Estimates, from a fitted model

Columns: ML-estimated elastic constant C13 [gigapascals]; ML-estimated shear modulus G [gigapascals]; ML-estimated Debye temperature θ_D [K]; ML-estimated maximum zone-centre phonon frequency [cm⁻¹]
Mn3.2Ge0.8: 27.6, 63, 392, 280
cesium octafluororhenate(VII): 7.5, 8, 162, 810
Cs3RbV11Pt: 14.7, 17, 180, 350
aluminum difluoride: 21.9, 21, 365, 660
In0.6Sb0.4: 32.8, 17, 162, 150
SrZnC2O6 [No. 148]: 63, 38, 442, 1400
KTbTe2: 18.6, 18, 187, 150
Ga0.85Sn0.15: 42.7, 18, 217, 190
W5GeB2: 228, 150, 404, 560
AlF5KSnV: 28.4, 29, 332, 620
Ag2PbCa2 [No. 127]: 35.1, 20, 193, 180
SrH2O2: 10.4, 20, 337, 3900
Mn0.04Mg0.96H2O2: 8.9, 37, 570, 4000
As0.98Rh0.02: 35.9, 31, 282, 260
Mg2Ce: 21.1, 19, 244, 240
As0.8P0.2: 24.8, 24, 242, 370
F2: 2.73, 3.5, 157, 1100
Ta5GePt2: 153, 100, 269, 270